Neural-network predictions for materials that may not exist (not calculations):

ML-r2SCAN meta-GGA run on monoclinic LiBS2O8 (P2/c) (remark: without LO-TO splitting) finished: highest-frequency Γ mode without LO–TO splitting = 1398 1/cm
ML-r2SCAN meta-GGA run on trigonal LaAgHgP2 (P3m1) (remark: without LO-TO splitting) finished: highest-frequency Γ mode without LO–TO splitting = 278 1/cm
ML-r2SCAN meta-GGA run on trigonal LaTi3Nb6Fe12Mo15 (P3m1) (remark: without LO-TO splitting) finished: highest-frequency Γ mode without LO–TO splitting = 345 1/cm
ML-r2SCAN+U run on KCo3Fe(PO4)3 (Pnnm) (remark: without LO-TO splitting) finished: highest-frequency Γ mode without LO–TO splitting = 1154 1/cm
ML-r2SCAN+U run on NaCeP4O12 (C2/c) (remark: without LO-TO splitting) finished: highest-frequency Γ mode without LO–TO splitting = 1317 1/cm
ML-r2SCAN meta-GGA run on Ta2FePtSn2 (I-42d) (remark: without LO-TO splitting) finished: highest-frequency Γ mode without LO–TO splitting = 281 1/cm
ML-r2SCAN+rVV10 run on monoclinic Nb2CdPbF14 (C2) (remark: without LO-TO splitting) finished: highest-frequency Γ mode without LO–TO splitting = 689 1/cm
ML-r2SCAN+U run on RbNi(HPO3)2 (Cmc21) (remark: without LO-TO splitting) finished: highest-frequency Γ mode without LO–TO splitting = 2996 1/cm
ML-r2SCAN meta-GGA run on monoclinic RbBiO2 (C2/c) (remark: without LO-TO splitting) finished: highest-frequency Γ mode without LO–TO splitting = 555 1/cm
ML-r2SCAN meta-GGA run on tetragonal CsIn4F13 (I-4) (remark: without LO-TO splitting) finished: highest-frequency Γ mode without LO–TO splitting = 538 1/cm
ML-r2SCAN+U run on CaPt(PO4)2 (P21/m) (remark: without LO-TO splitting) finished: highest-frequency Γ mode without LO–TO splitting = 1221 1/cm
ML-r2SCAN meta-GGA run on monoclinic Cu2Te3 (C2/m) (remark: without LO-TO splitting) finished: highest-frequency Γ mode without LO–TO splitting = 186 1/cm
ML-r2SCAN+rVV10 run on trigonal RbLiTcBr6 (P-31c) (remark: without LO-TO splitting) finished: highest-frequency Γ mode without LO–TO splitting = 294 1/cm
ML-r2SCAN meta-GGA run on hexagonal VCu10PdAu12 (P-6m2) (remark: without LO-TO splitting) finished: highest-frequency Γ mode without LO–TO splitting = 214 1/cm
ML-r2SCAN meta-GGA run on tetragonal SrPt2GeSi (P4/nmm) (remark: without LO-TO splitting) finished: highest-frequency Γ mode without LO–TO splitting = 309 1/cm
ML-r2SCAN meta-GGA run on monoclinic AlGaSbP (P2_1) (remark: without LO-TO splitting) finished: highest-frequency Γ mode without LO–TO splitting = 403 1/cm
ML-r2SCAN+U run on trigonal LaCr(SbO4)2 (P-3) (remark: without LO-TO splitting) finished: highest-frequency Γ mode without LO–TO splitting = 791 1/cm
ML-r2SCAN+U run on Ca3BRhO6 (P-1) (remark: without LO-TO splitting) finished: highest-frequency Γ mode without LO–TO splitting = 1117 1/cm
ML-r2SCAN meta-GGA run on cubic Ag2SO4 (silver sulfate) (Fd-3m) (remark: without LO-TO splitting) finished: highest-frequency Γ mode without LO–TO splitting = 1047 1/cm
ML-r2SCAN meta-GGA run on orthorhombic La4Y6Sn3O21 (Ccce) (remark: without LO-TO splitting) finished: highest-frequency Γ mode without LO–TO splitting = 689 1/cm
ML-r2SCAN meta-GGA run on triclinic Ag8Hf4SbO4(PO4)7 (P1) (remark: without LO-TO splitting) finished: highest-frequency Γ mode without LO–TO splitting = 1146 1/cm
ML-r2SCAN meta-GGA run on monoclinic Mg2Zr3O8 (C2/m) (remark: without LO-TO splitting) finished: highest-frequency Γ mode without LO–TO splitting = 679 1/cm
ML-r2SCAN+rVV10 run on monoclinic Li2TeS3 (P2_1/c) (remark: without LO-TO splitting) finished: highest-frequency Γ mode without LO–TO splitting = 390 1/cm
ML-r2SCAN+rVV10 run on cubic Na2SnCl6 (sodium hexachlorostannate) (Fm-3m) (remark: without LO-TO splitting) finished: highest-frequency Γ mode without LO–TO splitting = 323 1/cm
ML-r2SCAN meta-GGA run on cubic TiSi15C16 (I-43m) (remark: without LO-TO splitting) finished: highest-frequency Γ mode without LO–TO splitting = 943 1/cm
ML-r2SCAN meta-GGA run on Tb3TmSi2Se2O8 (P4/mbm) (remark: without LO-TO splitting) finished: highest-frequency Γ mode without LO–TO splitting = 1035 1/cm
ML-r2SCAN+rVV10 run on orthorhombic MoO2(OH)2 (Cmce) (remark: without LO-TO splitting) finished: highest-frequency Γ mode without LO–TO splitting = 3463 1/cm
ML-r2SCAN+U run on monoclinic Ca2Zn(OH)6 (P2_1/c) (remark: without LO-TO splitting) finished: highest-frequency Γ mode without LO–TO splitting = 3775 1/cm
ML-PBE0 run on triclinic C23H22O5 (P1) (remark: without LO-TO splitting) finished: highest-frequency Γ mode without LO–TO splitting = 3218 1/cm
ML-r2SCAN meta-GGA run on Ba2IrCuN (P4/mmm) (remark: without LO-TO splitting) finished: highest-frequency Γ mode without LO–TO splitting = 560 1/cm
ML-r2SCAN meta-GGA run on monoclinic BaFe(OH)4·H2O (P2/c) (remark: without LO-TO splitting) finished: highest-frequency Γ mode without LO–TO splitting = 3775 1/cm
ML-r2SCANh run on monoclinic HBiW2O8 (C2/m) (remark: without LO-TO splitting) finished: highest-frequency Γ mode without LO–TO splitting = 2739 1/cm